# Surrogate-model predictions for possibly hypothetical materials (not first-principles results)

- aluminum nitride (10-10) (P63mc)/CuPN2(110) (I-42d) stack: ML-r²SCAN+rVV10 shortest nearest-neighbour distance across the interface 1.74 angstrom
- magnesium dititanate (001) (Cmcm)/Bi2Se3O10(100) (C2/c) stack: ML-r²SCAN+rVV10 shortest nearest-neighbour distance across the interface 1.91 angstrom
- strontium cyanamide (01-12) (R-3m)/lithium fluoride (100) (Fm-3m) stack: ML-r²SCAN+rVV10 shortest nearest-neighbour distance across the interface 2.17 angstrom
- R-3m AgScO2(11-20) on I-4 Cu2ZnSnSe4(100): ML-r²SCAN+rVV10 shortest nearest-neighbour distance across the interface 1.95 angstrom
- neodymium monotelluride (100) (Fm-3m)/titanium disilicide (021) (Cmcm) stack: ML-r²SCAN+rVV10 shortest nearest-neighbour distance across the interface 2.81 angstrom
- Cu3Al(100) (Pmmn)/rubidium iodate (11-20) (R3m) stack: ML-r²SCAN+rVV10 shortest nearest-neighbour distance across the interface 1.76 angstrom
- TmAu(110) (Pm-3m)/Ti2InN(10-10) (P63/mmc) stack: ML-r²SCAN+rVV10 shortest nearest-neighbour distance across the interface 2.49 angstrom
- yttrium monosilicide (001) (Cmcm)/BaMg2Bi2(10-11) (P-3m1) stack: ML-r²SCAN+rVV10 shortest nearest-neighbour distance across the interface 2.64 angstrom
- indium phosphide (110) (F-43m)/zirconium carbide (100) (Fm-3m) stack, coincidence cell 2: ML-r²SCAN+rVV10 shortest nearest-neighbour distance across the interface 2.18 angstrom
- yttrium disilicate (010) (C2/m)/RbDyS2(0001) (R-3m) stack: ML-r²SCAN+rVV10 shortest nearest-neighbour distance across the interface 2.66 angstrom
- Fm-3m KBr(100) on Fm-3m Mg2Si(111): ML-r²SCAN+rVV10 shortest nearest-neighbour distance across the interface 2.80 angstrom
- Fe3Al2Si4(001) (Cmcm)/niobium diarsenide (10-1) (C2/m) stack, coincidence cell 2: ML-r²SCAN+rVV10 shortest nearest-neighbour distance across the interface 2.28 angstrom